copper gallium telluride [I-42d], Cu–Ga antisite pair, charge: 0 / ML-r²SCAN+rVV10 / formation energy of a pair of neighbouring anti-site defects: 0.9 eV
SnPt5Li [P4/mmm], Li–Pt antisite pair, charge: 0 / ML-DFT-r2SCAN / formation energy of a pair of neighbouring anti-site defects: 0.6 eV
AuIrSr6 [C2/m], Au–Ir antisite pair, charge: 0 / ML-DFT-r2SCAN / formation energy of a pair of neighbouring anti-site defects: 0.0 eV
Cr2La4O9 [P2_1/c], Cr–La antisite pair, charge: 0 / ML-DFT-r2SCAN / formation energy of a pair of neighbouring anti-site defects: 4.2 eV
AgAs2 [I4/mmm], Ag–As antisite pair, charge: 0 / ML-DFT-r2SCAN / formation energy of a pair of neighbouring anti-site defects: 0.8 eV
platinum digermanide [Cmce], Ge–Pt antisite pair, charge: 0 / ML-DFT-r2SCAN / formation energy of a pair of neighbouring anti-site defects: 1.5 eV
Ba4FeS8 [C2/m], Fe–Ba antisite pair, charge: 0 / ML-DFT-r2SCAN / formation energy of a pair of neighbouring anti-site defects: 3.5 eV
SnInPtCa [Cmc2_1], In–Pt antisite pair, charge: 0 / ML-DFT-r2SCAN / formation energy of a pair of neighbouring anti-site defects: 1.5 eV
Ga2InAs3 [Cc], Ga–In antisite pair, charge: 0 / ML-r²SCAN+rVV10 / formation energy of a pair of neighbouring anti-site defects: 0.0 eV
Al2ZnSiN4 [I-42m], Al–Si antisite pair, charge: 0 / ML-DFT-r2SCAN / formation energy of a pair of neighbouring anti-site defects: 0.8 eV
beryllium selenide [P3_221], Be–Se antisite pair, charge: 0 / ML-r²SCAN+rVV10 / formation energy of a pair of neighbouring anti-site defects: 8.3 eV
GaCoMo [F-43m], Ga–Mo antisite pair, charge: 0 / ML-DFT-r2SCAN / formation energy of a pair of neighbouring anti-site defects: 2.5 eV
MnHg2SiSe4 [Pmn2_1], Hg–Mn antisite pair, charge: 0 / ML-DFT-r2SCAN / formation energy of a pair of neighbouring anti-site defects: 0.1 eV
Al2Ni3V [P4/mmm], Al–V antisite pair, charge: 0 / ML-DFT-r2SCAN / formation energy of a pair of neighbouring anti-site defects: 0.2 eV
ScFe2Ga [Cc], Ga and Fe on each other's sites, charge: 0 / ML-DFT-r2SCAN / formation energy of a pair of neighbouring anti-site defects: 0.3 eV
Ti7Al2O6 [P-3], Al–Ti antisite pair, charge: 0 / ML-DFT-r2SCAN / formation energy of a pair of neighbouring anti-site defects: 2.3 eV
BiSbO3 [R3m], Bi–Sb antisite pair, charge: 0 / ML-r²SCAN+rVV10 / formation energy of a pair of neighbouring anti-site defects: 0.0 eV
Ga3Zn13 [Amm2], Zn–Ga antisite pair, charge: 0 / ML-DFT-r2SCAN / formation energy of a pair of neighbouring anti-site defects: -0.1 eV
YPO3 [Pnma], P and Y on each other's sites, charge: 0 / ML-r²SCAN+U / formation energy of a pair of neighbouring anti-site defects: 4.1 eV
WSrBa2O6 [R-3], Ba–Sr antisite pair, charge: 0 / ML-r²SCAN+U / formation energy of a pair of neighbouring anti-site defects: 1.5 eV
GaTi2C [P6_3/mmc], Ga–Ti antisite pair, charge: 0 / ML-DFT-r2SCAN / formation energy of a pair of neighbouring anti-site defects: 4.6 eV
NiMoTaB2 [Imm2], Ni–Mo antisite pair, charge: 0 / ML-DFT-r2SCAN / formation energy of a pair of neighbouring anti-site defects: 2.7 eV
RhAg2F6 [P4_2/mnm], Ag–Rh antisite pair, charge: 0 / ML-DFT-r2SCAN / formation energy of a pair of neighbouring anti-site defects: 1.2 eV
La3SbO7 [Cmcm], Sb–La antisite pair, charge: 0 / ML-DFT-r2SCAN / formation energy of a pair of neighbouring anti-site defects: 2.7 eV
Ba2ZnB2S6 [C2/m], Zn and B on each other's sites, charge: 0 / ML-r²SCAN+rVV10 / formation energy of a pair of neighbouring anti-site defects: 1.4 eV
RuZr6Si2 [P-62m], Zr–Si antisite pair, charge: 0 / ML-DFT-r2SCAN / formation energy of a pair of neighbouring anti-site defects: 2.3 eV
In2AuBa [Cmcm], Ba–Au antisite pair, charge: 0 / ML-DFT-r2SCAN / formation energy of a pair of neighbouring anti-site defects: 2.7 eV
Sr2TlIn5HgS11 [C2/c], Hg and Sr on each other's sites, charge: 0 / ML-DFT-r2SCAN / formation energy of a pair of neighbouring anti-site defects: 0.9 eV
Ta5C3 [P2/m], Ta–C antisite pair, charge: 0 / ML-DFT-r2SCAN / formation energy of a pair of neighbouring anti-site defects: 9.4 eV
Ga2GeSe4 [P-3m1], Se–Ge antisite pair, charge: 0 / ML-r²SCAN+rVV10 / formation energy of a pair of neighbouring anti-site defects: 2.3 eV
Fe4ScSi2 [P4_2/mnm], Fe–Sc antisite pair, charge: 0 / ML-DFT-r2SCAN / formation energy of a pair of neighbouring anti-site defects: 2.4 eV
IrCo3Ce8Se4 [R-3m], Co–Ir antisite pair, charge: 0 / ML-r²SCAN+rVV10 / formation energy of a pair of neighbouring anti-site defects: 0.0 eV